A machine-learned model estimated all of the following values to approximate the stated functional; they are not calculations or measurements. Some random noise has been added.

Note that the ML-estimated r2SCAN meta-GGA energy of segregation (dopant at the optimal interface site minus dopant in the semiconductor) for an interstitial vanadium atom at the Si(100) face beneath a layer of AuAl2 (remark: an idealized interface) is -2.2 eV.
The table lists the ML-estimated HSE06 hybrid DFT E$_{b}$ for neutral defects (> 0 is attractive) for a complex of H in an interstitial position and Li in an interstitial position in Si as 1.1 eV.
Evaluating the binding energy (positive if they attract) (between neutral defects) for a Mg–S defect pair (Mg<sub>Ge</sub>–S<sub>i</sub>) in zincblende SiGe (chemically ordered alloy) with ML-estimated HSE06 hybrid DFT gives 1.6 eV.
Applied to the Au(111)/C40-structured TaSi2(10-11) interface with 10.8 Cl atoms per square nanometre (remark: not checked against measurements), ML-estimated r2SCAN meta-GGA gives the work of separation as 0.1 J m-2.
The entry for Vac_{W}-Fe_{W} in tungstenite (WS2) (P6_3/mmc) records the ML-estimated HSE06 hybrid DFT pair binding energy (positive means attraction) for neutral pair from neutral constituents as about 0.7 eV.
For B on the Si sublattice where Ni3Sn4 meets Si(111) (remark: an idealized interface), the interfacial segregation energy expected from ML-estimated r2SCAN meta-GGA is about -0.7 eV.
For a hydrogen atom occupying an oxygen lattice site neighboring tantalum in an interstitial position in α-quartz germanium(IV) oxide, we find the ML-estimated HSE06 hybrid DFT binding energy for neutral defects (positive if bound) to be 0.3 eV.
For the interfacial dopant segregation energy of TiAl2 on Si(110) with an extra Al atom between lattice sites at the interface (remark: an idealized interface), ML-estimated r2SCAN meta-GGA yields -2.5 eV.
For the Au(111)/Co-terminated FeSi-structured CoSi(111) interface with C impurities at 8.0e14 cm⁻² (remark: this method has passed no lab check, and failed one on pairs that react), the work of separation (relaxed separated slabs minus the joined interface, per unit area, with the impurity on its preferred side) at the ML-estimated r2SCAN+rVV10 level of theory is 1.36 J m-2.
As for an interstitial Na atom at the SiGe(100) face beneath a layer of TiN (remark: an idealized interface), the segregation energy per atom (most stable interface position minus a position inside the semiconductor) with ML-estimated r2SCAN meta-GGA comes out at -1.7 eV.
Density functional theory with ML-estimated HSE06 hybrid DFT puts the binding energy (positive if they attract) (between neutral defects) for a defect pair of an interstitial Li atom and an interstitial Mo atom in monoclinic zirconia (P2₁/c) at about 0.7 eV.
For substitutional P on the Si site located at the Si(100)/a-Ta0.6Si0.4O2.3 boundary (remark: an idealized interface; a learned potential made the glass), ML-estimated r2SCAN meta-GGA gives the interfacial dopant segregation energy as about -0.6 eV.
Note that the ML-estimated r2SCAN meta-GGA bulk-to-interface segregation energy for B on the Ge sublattice located at the Ge(111)/CuSe2 (relaxed from COD 4105298) boundary (remark: an idealized interface) is -0.6 eV.
Going by ML-estimated HSE06 hybrid DFT, the incremental interstitial binding energy for the defect in elemental silicon (Si) made by adding the Sc interstitial to the Al2V complex (remark: all defects neutral) should be 2.3 eV.
The association energy (neutral pair from neutral constituents, isolated defects minus complex) that ML-estimated HSE06 hybrid DFT assigns to Bi on Si's site next to Ge on Si's site in diamond cubic Si (Fd-3m) is about 0.2 eV.
Note that the ML-estimated r2SCAN+rVV10 relaxed work of separation for Mg(0001) on ζ-Fe2N-structured Mo2C(111) with 8.2 F atoms per square nanometre trapped beneath the film (remark: this method has passed no lab check, and failed one on pairs that react) is 2.1 J m-2.
Within the ML-estimated HSE06 hybrid DFT approximation, the binding energy of the complex for neutral pair from neutral constituents (isolated defects minus complex) for a vacancy of C next to interstitial Nb in 3C-SiC (F-43m) takes the value about 4.58 eV.
